Calculated results with some random noise added

baddeleyite-type hafnium dioxide, V_Hf–Liᵢ pair by approximate DFT-HSE06 (remark: the host may rearrange around v_Hf(-2)) → complex binding energy (V_Hf (q = -2) + Liᵢ (q = +1) -> (V_Hf–Liᵢ) (q = -1), > 0 is attractive) 3.03 eV
zinc-blende gallium antimonide, Be_Ga–Ga_Sb pair by approximate DFT-HSE06 (remark: Ga_Sb(0) may not be converged) → complex binding energy (neutral pair from neutral constituents, > 0 is attractive) -0.05 eV
alpha-quartz silicon dioxide, C_O–Sn_Si pair by approximate DFT-HSE06 (remark: C_O–Sn_Si(+3) may not be converged) → complex binding energy (C_O (q = +2) + Sn_Si (q = 0) + h⁺ -> (C_O–Sn_Si) (q = +3), > 0 is attractive) 3.07 eV
θ-aluminium oxide (space group C2/m, No. 12), Ga_Al–V_Al pair by approximate DFT-HSE06 → (0/-1) CTL above the VBM 0.99 eV
4H-silicon carbide (space group P6₃mc, No. 186), Al_Si–Si_C pair by approximate DFT-HSE06 (remark: Al_Si–Si_C(+5) may not be converged; Al_Si–Si_C(+4) may not be converged) → (+5/+4) CTL above the VBM -0.33 eV
2H-WSe2 (space group P63/mmc), vacancy of Se next to a vacancy of W by approximate DFT-HSE06 → complex binding energy (neutral pair from neutral constituents, > 0 is attractive) 2.16 eV
rutile germanium oxide, As_Ge–Hᵢ pair by approximate DFT-HSE06 → (+2/0) CTL above the VBM 3.59 eV
zinc-blende gallium(III) phosphide, N_P–O_P pair by approximate DFT-HSE06 → complex binding energy (EF at midgap, > 0 is attractive) 0.48 eV